Machine-learning estimates for known or invented materials (not simulated directly)

Calculations on Al3RuO6 in P2 with ML-r2SCAN yield a static dielectric constant κ of 12.6.
With ML-r²SCAN, quasi-harmonic to first order, we obtain for Hf4 O2 Se1 Ti4 W1 Zn1 in No. 14 a r²SCAN orientation-averaged coefficient of linear thermal expansion at 300 K of 8.0 10⁻⁶/K.
Calculations on Al1 Ca6 Zn1 in No. 187 with ML-r2SCAN yield an enthalpy of formation of -0.10 eV atom⁻¹.
With ML-r²SCAN+rVV10, we obtain for amorphous Ni58B34N8 at 2.849 g/cm³ (remark: a learned potential made the glass) a formation energy per atom (E_form) of 0.08 eV atom⁻¹.
Calculations on Al0.0625Ga0.9375As0.4375Sb0.5625/In0.4375Al0.3125Ga0.25As on InP(001) with ML-HSE06+SOC (remark: this method failed a lab check) yield an E_c(second layer) - E_c(first layer) of -0.24 eV.
With ML-r2SCAN, we obtain for the Au4 P5 Si1(151) surface in No. 65 a work function Φ of 5.22 eV.
With ML-r2SCAN, we obtain for a neutral nitrogen vacancy defect in C4 N1 Ti4 W1 in No. 166 (N-rich limit) a formation enthalpy of 2.21 eV.
Calculations on the Mn impurity in Ag at T = 600 K with ML-r2SCAN yield a free energy of grain boundary segregation of -0.01 eV.
With ML-r2SCAN, we obtain for O7 Os1 Y3 in No. 11 a conduction-band effective mass of 2.41 m0.
With ML-r²SCAN+rVV10 with HSE06 band edges, we obtain for zircon-type HfSiO4(100) covered by tetragonal Zr2Si(101) (remark: this method failed a lab check) a φ_Bn of 2.15 eV.
With ML-HSE06+SOC, we obtain for the InSb0.1875As0.8125/MgSe interface on a (001) InP substrate (remark: this method failed a lab check) an E_v(first layer) - E_v(second layer) of 2.18 eV.
With ML-HSE06, we obtain for Ni2 O6 Sc1 Sn1 in No. 146 a predicted energy band gap of 0.15 eV.
Calculations on Ca3Mg4SnTe5S3 in R3m with ML-r2SCAN yield a conduction-band effective mass of 0.48 m0.
With ML-r²SCAN+D3, we obtain for S83Sb6Si11 glass (remark: a learned potential made the glass) a predicted bandgap without tail states of 2.22 eV.
With ML-r²SCAN+rVV10 with HSE06 band edges, we obtain for fluorite ThO2(111) covered by WC-type ZrTe(10-10) (remark: this method failed a lab check) a φ_Bn of 3.49 eV.
Calculations on C3 Rh3 W2 Zr4 in No. 15 with ML-r2SCAN yield a free-carrier plasma frequency of 2.59 eV.
Calculations on Al6 Ga9 In9 O34 in No. 94 with ML-r²SCAN+U and HSE06 yield a static dielectric constant κ of 15.8.
Calculations on monolayer SnSe2 on Sn(100) with ML-r²SCAN+rVV10 with HSE06 band edges (remark: this method failed a lab check) yield a φ_Bn of 0.06 eV.
With ML-r2SCAN, we obtain for the (01-11) surface of Cu2GaO2 in P-3m1 a work function Φ of 4.83 eV.
Calculations on the Ba2 Be1 P4 Zn3(02-21) surface in No. 164 with an ML model of the study of adsorption in HSE06+D4 (starting from r²SCAN's structures) yield an E_ads of CO (HSE06+D4) of -0.63 eV.
With ML-r2SCAN, we obtain for Ba2RhAu in P21/m a predicted energy band gap of 0.00 eV.
Calculations on the Al1 Ge2 Pt4 Si1(010) surface in No. 4 with ML-r2SCAN yield a work function Φ of 4.84 eV.
Calculations on the F3 Mg1 Na1(010) surface in No. 63 (from the bulk band edges) with ML-HSE06 yield an E_vac − E_VBM of 8.98 eV.
Calculations on a neutral oxygen vacancy defect in O8 Ti1 Zn4 Zr1 in No. 12 (O-rich limit) with ML-r2SCAN yield a formation enthalpy of 4.58 eV.